Estimated by a model fitted to DFT

| formula | theory | remark | work of separation [J/m²] |
|---|---|---|---|
| Fm-3m Cu(100) grown on P21/c Ba2TiO4(10-1) | surrogate r²SCAN+rVV10 | this method failed a lab check: work of separation | 1.13 |
| P-3m1 CaMg2Bi2(0001) grown on Pbca ZnSb(010) | surrogate r²SCAN+rVV10 | - | 0.67 |
| P4/mmm CoPt(100) grown on I4/mcm Mo2B(001) | surrogate r²SCAN+rVV10 | - | 4.99 |
| interface between NiAl(110) and W5Si3(101) | surrogate r²SCAN+rVV10 | this method has passed no lab check, and failed one on pairs that react | 3.45 |
| P63/mmc TaS2(0001) grown on Pm-3n V3Sb(111) | surrogate r²SCAN+rVV10 | - | 2.48 |
| P63/mmc CuS(0001) grown on Pnma Ni2Si(001) | surrogate r²SCAN+rVV10 | - | 2.11 |
| P63/mmc Cd(0001) grown on R-3m Ca2PI(0001) | surrogate r²SCAN+rVV10 | this method failed a lab check: work of separation | 0.25 |
| Cmcm YGe3(010) grown on P6422 TaSi2(10-10) | surrogate r²SCAN+rVV10 | - | 2.85 |
| R-3m MoB2(10-14) on I4/mcm Ni2B(101) | surrogate r²SCAN+rVV10 | - | 3.99 |
| Pmn21 WTe2(001) grown on R32 Ni3Se2(10-11) | surrogate r²SCAN+rVV10 | - | 0.38 |
| Pm-3m NbRh3(111) grown on I41md NbP(001) | surrogate r²SCAN+rVV10 | - | 4.77 |
| Fd-3m MgSc2S4(100) grown on P42/nmc HfO2(001) | surrogate r²SCAN+rVV10 | - | 1.06 |
| Fd-3m MgSc2S4(110) grown on I41/a BaMoO4(101) | surrogate r²SCAN+rVV10 | - | 0.63 |
| Fm-3m Co2MnSi(110) on Pnma NiGe(101) | surrogate r²SCAN+rVV10 | - | 3.35 |
| P21/c TaON(100) grown on R-3c AlF3(01-12) | surrogate r²SCAN+rVV10 | - | 1.66 |
| P42/mnm MoO2(100) grown on Imm2 SrSi6N8(100) | surrogate r²SCAN+rVV10 | this method failed a lab check: work of separation | 2.83 |
| I4/mmm SrO2(001) grown on I4/mmm Sr4As2O(001) | surrogate r²SCAN+rVV10 | - | 0.64 |
| Pm-3m TiRu(110) grown on P6/mmm AlB2(10-12) | surrogate r²SCAN+rVV10 | - | 4.21 |
| F-43m TmNiSb(110) grown on R3m RbIO3(11-20) | surrogate r²SCAN+rVV10 | - | 2.27 |
| Cmce Ga(111) on Ama2 Sr2GeSe4(100) | surrogate r²SCAN+rVV10 | this method failed a lab check: work of separation | 0.64 |
| Pm-3m FeRh(110) grown on P63/mmc Tl(10-10) | surrogate r²SCAN+rVV10 | - | 1.78 |
| I4/mmm NbGa3(001) grown on Pna21 ZnGeN2(010) | surrogate r²SCAN+rVV10 | this method failed a lab check: work of separation | 2.31 |
| Fm-3m TbAs(100) on Im-3m Nb(111) | surrogate r²SCAN+rVV10 | - | 2.44 |
| Fd-3m Ge(111) grown on I-42d CaGeN2(101) | surrogate r²SCAN+rVV10 | - | 1.64 |